Rh2CaLiP2 (space group P-3m1, trigonal) | ML-GGA-PBEsol | ρ(300 K) 22.9 micro-ohm cm
Fm-3m Ni(100) on Pnma Mg2SiO4(010) | ML-r2SCAN+rVV10 with HSE06 band edges (remark: this method failed a lab check) | electron Schottky barrier 2.77 eV
MoAl6Sr4O16 (space group I-43m, cubic), neutral oxygen vacancy, O-rich | ML-r2SCAN meta-GGA | E_f 5.59 eV
Nd5Zr3Ni18Te9Pb3 (space group Pmm2, orthorhombic) | ML-r2SCAN meta-GGA (remark: 4f levels left out) | estimated bandgap energy 0.00 eV
Ni9S2 (space group I4_1/amd, tetragonal) | ML-r2SCAN meta-GGA (remark: without LO-TO splitting) | highest optical phonon frequency at Γ 402 cm⁻¹
HfNiBC (space group P4/nmm) | ML-HSE06 hybrid DFT | estimated bandgap energy 0.00 eV
Hf2NiAs2 (space group P63/mmc), (10-10) surface | ML-RPBE | adsorption energy of atomic hydrogen at the GGA-RPBE level -0.79 eV
W3Tl deposited on a-HfO2 | ML-r2SCAN meta-GGA (remark: a learned potential made the glass) | work of separation W_sep without relaxation 0.83 J/m²
non-crystalline Si0.73Ta0.27O2.13 | ML-r2SCAN meta-GGA (remark: a learned potential made the glass) | static dielectric constant ε_0 6.11
bilayer TaMn2Te3 | ML-r2SCAN+rVV10 (remark: this method failed a lab check) | ideal work of separation 0.333 J/m²
Be3Ac4O9 (space group C2, monoclinic), actinium-on-oxygen antisite defect | ML-r2SCAN with HSE06 band edges (remark: further charges may be stable) | (−1/0) defect level above the top of the valence band 4.48 eV
amorphous As10Al18Se72 | ML-r2SCAN with HSE06's shift (remark: a learned potential made the glass; this method failed a lab check) | estimated Tauc gap 1.56 eV
Ni5ZrO4(TlO3)2 (space group Pmc21) | ML-r2SCAN+U | bulk modulus 149 GPa
Cs8Fe5 (space group C2/m, monoclinic) | ML-HSE06 hybrid DFT | estimated bandgap energy 0.00 eV
crystalline TiWC2 deposited on a-ZrO2 | ML-r2SCAN meta-GGA (remark: a learned potential made the glass) | work of separation W_sep without relaxation 1.63 J/m²
BaTe2 (space group C2/m, monoclinic), lithium interstitial defect | ML-HSE06 hybrid DFT (remark: further charges may be stable) | (0/+1) defect level above the top of the valence band 1.00 eV
non-crystalline Si0.72Al0.23Sc0.05O1.86 | ML-r2SCAN meta-GGA (remark: a learned potential made the glass) | estimated band gap including tail states 4.57 eV
interface of In0.5Ga0.5As0.9375Sb0.0625 with In0.5Ga0.5P0.75Sb0.25 on InP(110) | ML-HSE06+SOC (remark: this method failed a lab check) | valence band offset (In0.5Ga0.5As0.9375Sb0.0625 relative to In0.5Ga0.5P0.75Sb0.25) 0.04 eV
CaCO3 (space group P-3c1) | ML-r2SCAN meta-GGA (remark: without LO-TO splitting) | highest optical phonon frequency at Γ 1472 cm⁻¹
V2Sr2O7 (space group C2/m, monoclinic), tungsten substituting for vanadium | ML-DD-RSH-CAM (remark: further charges may be stable) | (0/+1) defect level above the top of the valence band 4.92 eV
Ga2BaGe2O8 (space group P2_1/c, monoclinic) | ML-r2SCAN meta-GGA | bulk modulus 63 GPa
Ti4Si3As5 (space group P-42m, tetragonal) | ML-r2SCAN meta-GGA | modulus of rigidity (G) 92 GPa
non-crystalline Al0.5Hf0.38Si0.12O1.75 | ML-r2SCAN with HSE06's shift (remark: a learned potential made the glass; this method failed a lab check) | estimated Tauc gap 5.89 eV
TaCu2KS4 (space group Ama2, orthorhombic), titanium substituting for tantalum | ML-r2SCAN+rVV10 with HSE06 band edges (remark: further charges may be stable) | (−1/0) defect level above the top of the valence band 0.52 eV
non-crystalline B0.79La0.16Ti0.05O1.53 | ML-r2SCAN meta-GGA (remark: a learned potential made the glass) | static dielectric constant ε_0 7.6
O-terminated diamond (111) contacted by Nb3Au2 | ML-r2SCAN with HSE06 band edges (remark: this method failed a lab check) | electron Schottky barrier 3.62 eV
Zn2VO5H (space group Pnma, orthorhombic) | ML-r2SCAN meta-GGA | estimated bandgap energy 3.06 eV
CuMg2Sm3 (space group P4/mmm, tetragonal) | ML-r2SCAN meta-GGA | modulus of rigidity (G) 23.3 GPa
(110) Pd6ZrTm surface (space group P4/mmm, tetragonal) | ML-r2SCAN meta-GGA | surface energy γ 1.91 J/m²
Rb2Se2BrClO4 (space group P-42m, tetragonal) | ML-r2SCAN+rVV10 | electron effective mass m* 1.02 m₀
interface of β-(Al0.375Ga0.625)2O3 with β-(Al0.625Ga0.375)2O3 on β-LuGaO3(001) | an ML model of a dielectric-dependent hybrid+SOC (remark: this method failed a lab check) | conduction band offset (β-Al1.25Ga0.75O3 relative to β-Al0.75Ga1.25O3) 0.50 eV
CsPPo2 (space group R-3m, rhombohedral) | ML-r2SCAN+rVV10 | electron effective mass m* 0.149 m₀